Learned estimates of DFT results for materials that may not exist.

When PdGeS (Pbcn) is calculated with ML-HSE06, the ε_∞ is 18.1.